# Machine-learning estimates (not first-principles results)

crystal & symmetry & theory & solar energy absorption of an opaque layer [%] \\
\hline
BaIrGeN & P4/nmm, no. 129 & ML-DFT (r2SCAN) & 62.5 \\
CrPd6Pt2 & P-1, no. 2 & ML-DFT (r2SCAN) & 25.9 \\
ScRhAgPt & P2/m & ML-DFT (r2SCAN) & 42.0 \\
SrYAuSn & F-43m, no. 216 & ML-DFT (r2SCAN) & 44.5 \\
BaMg2NiIn & P4/mmm, no. 123 & ML-DFT (r2SCAN) & 49.7 \\
BaPd3Si & P4/nmm, no. 129 & ML-DFT (r2SCAN) & 47.9 \\
CaPdGeSi2 & I-4m2, no. 119 & ML-DFT (r2SCAN) & 44.5 \\
NbTeS & P21/m, no. 11 & ML-r2SCAN+rVV10 & 55.5 \\